| Crystal | Space group | System | Method | Workfunction [eV] |
|---|---|---|---|---|
| ZnRe₃O₆ | P6₃/mcm | (101̄6) surface plane | ML-r2SCAN | 5.09 |